1. La5IrGa2 (#55): ML-r2SCAN energy of formation -0.60 eV/atom
2. Hf3GeC2 (#194), (10-10) face: ML-r2SCAN work function 3.59 eV
3. HfGeSi2O8 (#119): ML-r2SCAN predicted band gap 5.35 eV
4. P42/mnm TiO2(110)/I4/mmm Ca2HfO4(110) heterojunction, fit 2: ML-r2SCAN+rVV10 with HSE06 band edges valence offset (film less substrate) -0.32 eV
5. interface between Be3Ir and a-ZrO2, with 4.5 O/nm² at the interface: ML-r2SCAN (remark: a learned potential made the glass; this method failed a lab check) effective work function 3.73 eV
6. Sc12Ni6Bi (R-3): ML-r2SCAN bulk modulus 79 GPa
7. Ta-terminated Ta2B(001)/Ce(001) interface: ML-r2SCAN+rVV10 (remark: this method failed a lab check) work of separation 3.19 J/m²
8. C2/m BaBiO3(10-1)/P3221 SiO2(01-11) heterojunction: ML-r2SCAN+rVV10 with HSE06 band edges valence offset (film less substrate) 3.48 eV
9. Pd7IrIn2Mn2 (Pm), (010) surface: ML-r2SCAN surface energy 1.49 J/m2
10. LaZn9In2 (#127): ML-r2SCAN energy of formation -0.18 eV/atom
11. CoPd2As6 (#61): ML-r2SCAN plasma frequency 2.69 eV
12. Ca2BiCrO6 (#14): ML-r2SCAN+rVV10 shear modulus 80 GPa
13. P-4m2 CdZnTe2(100) [zincblende (110)]/P-43m Cu3NbSe4(110) heterojunction: ML-r2SCAN+rVV10 with HSE06 band edges valence offset (film less substrate) 0.23 eV
14. Zn4Te3S (P-43m): ML-r2SCAN+rVV10 mean linear thermal expansion at 300 K 8.0 ppm/K
15. a-(Ta2O5)0.331(ZrO2)0.496(Al2O3)0.173: ML-r2SCAN+rVV10 (remark: a learned potential made the glass) formation energy -3.27 eV/atom
16. Pbam Bi2Al4O9(010)/C2/m SrBi2O4(100) heterojunction, fit 2: ML-r2SCAN+rVV10 with HSE06 band edges valence offset (film less substrate) -0.82 eV
17. a-(HfO2)0.7(BaO)0.16(ZrO2)0.14: ML-r2SCAN+rVV10 (remark: a learned potential made the glass) Young's modulus 115 GPa
18. Mo13O33 (#5): ML-r2SCAN predicted band gap 0.00 eV
19. SrSO4 (Pnma), neutral O vacancy, O-rich: ML-r2SCAN defect formation energy 3.04 eV
20. Te-doped Cu at 650 K: ML-r2SCAN free energy of segregation to grain boundaries -0.94 eV
21. a-Zr0.39Lu0.37Hf0.24O0.85N0.64: ML-r2SCAN (remark: a learned potential made the glass) static dielectric constant 23.4
22. ScNbZn4SiGe (#121): ML-r2SCAN plasma frequency 3.48 eV
23. La2H2TeSe (P-3m1): ML-r2SCAN hole mass 0.64 m_e
24. Be2ZnSi6Ge3N14 (#1): ML-r2SCAN, quasi-harmonic to first order mean linear thermal expansion at 300 K by r2SCAN 2.9 10⁻⁶/K